CdBe3S4 (P-43m), (331) surface plane / ML-r2SCAN+rVV10 / surface formation energy 0.80 J/m^2
film of rhombohedral CuRhO2(01-12) on tetragonal ZnGeP2(100) / ML-r2SCAN+rVV10 (remark: this method failed a lab check) / interfacial work of separation 1.43 J/m^2
KInSb4 (Pnma) / ML-r2SCAN+rVV10 / CBM effective mass 0.205 m_e
Sc31.6Ga12.3O37.1N19.1 glass / ML-r²SCAN (remark: a learned potential made the glass) / energy of formation -2.44 eV per atom
Sc4HgSe3 (Pm-3m) / ML-r²SCAN / G-modulus 46.1 GPa
In6UO12 (R-3), temperature: 300 / ML-r²SCAN / directionally averaged lattice thermal conductivity κl at 300 K for a monoisotopic composition (Peierls–Boltzmann equation, r2SCAN) 3.7 W/mK
Pt3Cr deposited on a-Al2O3 / ML-r²SCAN (remark: a learned potential made the glass; this method failed a lab check) / Φm,eff 5.07 eV
SiGe(001)–Ni3B interface / ML-r²SCAN / interface energy 0.38 J/m^2